Calculated results with some random noise added

1. zinc-blende InP (F-43m), substitutional Ga on the P sublattice: approximate HSE06 E(-1/-2) − E_VBM 1.11 eV